Surrogate-model predictions for possibly hypothetical materials (not calculations)

According to ML-r2SCAN, tetragonal ordered Al0.6In0.4Ni2Os (space group P4/mmm) has a rms Fermi velocity of 2.88 ×10⁵ m/s.
According to ML-r2SCAN, tetragonal palladium bismuth arsenide (Pd5BiAs) (space group P4/mmm) has a rms Fermi velocity of 4.49 ×10⁵ m/s.
According to ML-r2SCAN, hexagonal cerium iron boride (Ce3Fe11B4) (space group P6/mmm) has a rms Fermi velocity of 1.82 ×10⁵ m/s.
At the ML-r2SCAN level, tetragonal IrAu3Ga4 intermetallic (space group P4/mmm) shows a rms Fermi velocity of 9.5 ×10⁵ m/s.
According to ML-r2SCAN, BaCu3Ni2Pd2Au2 (space group Cm) has a rms Fermi velocity of 3.89 ×10⁵ m/s.
At the ML-r2SCAN level, monoclinic Mn14Fe21Ge6Pt9 (space group C2/m) shows a rms Fermi velocity of 3.37 ×10⁵ m/s.
At the ML-r2SCAN level, orthorhombic LaAl5Ga7 intermetallic (space group Imm2) shows a rms Fermi velocity of 8.3 ×10⁵ m/s.
At the ML-r2SCAN level, tetragonal InGaBi5 intermetallic (space group P4/mmm) shows a rms Fermi velocity of 9.2 ×10⁵ m/s.
At the ML-r2SCAN level, hexagonal Ni4Ir2PdPt intermetallic (space group P-6m2) shows a rms Fermi velocity of 3.03 ×10⁵ m/s.
At the ML-r2SCAN level, orthorhombic Sr2MgAg2 intermetallic (space group Immm) shows a rms Fermi velocity of 6.40 ×10⁵ m/s.
According to ML-r2SCAN, Ca3MgCu2B4 (space group C2/m) has a rms Fermi velocity of 4.48 ×10⁵ m/s.
According to ML-r2SCAN, tetragonal VSSi2 (space group P4/nmm) has a rms Fermi velocity of 3.84 ×10⁵ m/s.